compound & space group & case & method & result \\
\hline
RbIn3Cr2O8(OH)6 & R-3m & - & ML-r2SCAN meta-GGA & shear modulus μ 22.7 GPa \\
AgIF$_2$ & C2/m, monoclinic & - & ML-r²SCAN+rVV10 & effective hole mass 1.07 m_e \\
LaScCo$_2$B$_2$ & P$\bar{4}$m2, tetragonal & - & ML-DFT (PBEsol) & compression modulus 108 GPa \\
SmSiO & P4/nmm, tetragonal & one silicon and one oxygen atom with their lattice sites swapped, charge: 0 & ML-r²SCAN+rVV10 & formation energy of a close antisite pair 4.80 eV \\